A fitted model's guesses for known or invented materials (not calculations)

film of hexagonal Co(10-11) on trigonal HfTe2(0001) by ML-r²SCAN+rVV10 (remark: this method failed a lab check) => W_sep 1.2 J/m^2
YSeO in Pnma by ML-DFT-r2SCAN => electronic contribution to the dielectric constant from r2SCAN 6.9
Ca-Co-Au compound Ca2Co5Au4 in Fmmm by ML-DFT-r2SCAN => bulk elastic modulus 104 GPa
Ca15Y3ZrIn9Cu4(11-20) in R3m by ML-DFT-r2SCAN => work function 2.9 eV
K2Rh2NbTe4 in C222 by ML-r²SCAN+rVV10 => bulk elastic modulus 35 GPa
KBr(001) (rock salt type) with a Sb(0001) overlayer by ML-r²SCAN+rVV10 (remark: this method failed a lab check) => W_sep 0.2 J/m^2
ZnCoAs2O7 in P21/c, (21-1) surface by ML-r²SCAN+U => VBM depth below vacuum 7.1 eV
Zn32W7.2B2.9O57.9 glass by ML-r²SCAN+rVV10 (remark: a learned potential made the glass) => material density 5.8 g/cc
crystalline AlNbN2 gate on a-ZrO2, with 7 O/nm² at the interface by ML-DFT-r2SCAN (remark: a learned potential made the glass) => work per unit area to separate the interface without relaxation 5.0 J/m^2
junction between Ba0.5Ca0.5HfO3 and Ba0.5Sr0.5HfO3, pseudomorphic on KNbO3(001) by an ML model of a dielectric-dependent hybrid + SOC (remark: this method failed a lab check) => valence band offset ΔEv (positive if lower in the second layer) 0.0 eV
ScIrMgTe (scandium iridium magnesium telluride) in F-43m by ML-DFT-HSE06 => estimated band-gap energy 0.3 eV
SrMn3HfN5 in R3m, (11-20) surface by ML-DFT-r2SCAN => work function 3.3 eV
NbMnSi (niobium manganese silicide) in P-62m, (11-20)-oriented surface by ML-DFT-r2SCAN => work function 4.1 eV
junction between PbHf0.25Ti0.75O3 and CaSnO3, pseudomorphic on LaScO3(001) by an ML model of a dielectric-dependent hybrid + SOC (remark: this method failed a lab check) => valence band offset ΔEv (positive if lower in the second layer) 1.7 eV
film of cubic Na2O(111) on cubic C(110), fit 4 by ML-r²SCAN+rVV10 (remark: this method failed a lab check) => W_sep 0.5 J/m^2
YTaO4(010) (M′-fergusonite type) with a Cu(111) overlayer by ML-r²SCAN+rVV10 (remark: this method failed a lab check) => W_sep 0.6 J/m^2